Q: What does ML-r²SCAN+rVV10 with HSE06 band edges give for an arsenic antisite on the thallium site (As_Tl) in Tl₃AsS₃ in Pmm2 (in the growth that favours it most) (remark: further charges may be stable)?
A: The midgap formation energy is 0.85 eV.

Q: What does an ML model of a learned potential give for amorphous Al₂O₃-MgO-Ta₂O₅ (34.7 mol% MgO and 12.4 mol% Ta₂O₅, balance Al₂O₃)?
A: The mass density ρm is 4.06 g cm⁻³.

Task: estimate the ML-r²SCAN with HSE06 band edges result for Ru vacancy in TaRuSb in F-43m (in the growth that favours it most) (remark: further charges may be stable).
Answer: midgap formation energy 2.30 eV

Q: What does ML-r²SCAN+rVV10 with HSE06 band edges give for RuAl (110)/YTaO₄ (−111) (M′-fergusonite type)?
A: The Schottky barrier Φn is 1.87 eV.

Q: What does ML-DFT (r2SCAN) give for CsFeSe₂ in C2/c?
A: The B0 is 16.7 GPa.

Task: estimate the ML-DFT (r2SCAN) result for amorphous Zr65Si25Al10 oxide (remark: a learned potential made the glass).
Answer: static dielectric constant 15.6

Task: estimate the ML-r²SCAN with HSE06's shift result for amorphous Al₂O₃-Na₂O-P₂O₅ (35 mol% Na₂O and 23 mol% P₂O₅, balance Al₂O₃) (remark: a learned potential made the glass; this method failed a lab check).
Answer: predicted E_Tauc 5.88 eV

Task: estimate the ML model of the study of a defect (r²SCAN+rVV10, against HSE06's band edges) result for interstitial H in In3AlAs4 in P-43m (remark: further charges may be stable).
Answer: defect formation enthalpy at mid-gap EF under the growth conditions most favourable to the defect 1.75 eV

Q: What does ML-r²SCAN+rVV10 give for C₂₈H₂₄Hf₈O₁₀Zn in P-1?
A: The hole effective mass mh* is 7.7 mₑ.

Q: What does ML-HSEsol give for Sr₂ZnO₂I₂ in C2/m?
A: The ε∞ is 3.81.

Q: What does ML-DFT (r2SCAN) give for Y₃Pd₉B₂As in P-3m1?
A: The predicted bandgap energy is 0.00 eV.

Q: What does ML-DFT (r2SCAN) give for Hf₁₉Nb₁₄Ni₆₄Si₃ glass (remark: a learned potential made the glass)?
A: The material density is 10.48 g cm⁻³.

Task: estimate the ML-DFT (r2SCAN) result for the (120) facet of CaAlO₂ in Pc.
Answer: surface energy γ 1.04 J/m^2

Q: What does ML-r²SCAN with HSE06 band edges give for PdSn3 on GaSb(110) (remark: this method failed a lab check)?
A: The Schottky barrier Φn is 0.46 eV.

Q: What does ML-DFT (r2SCAN) give for the (001) facet of CeAgSb₂ in P4/nmm?
A: The workfunction is 4.53 eV.

Task: estimate the ML model of the study of adsorption in HSE06+D4 (starting from r²SCAN's structures) result for the (110) facet of LaMg₂Ni₂ in I4/mmm.
Answer: HSE06-D4 adsorption energy of CO -2.15 eV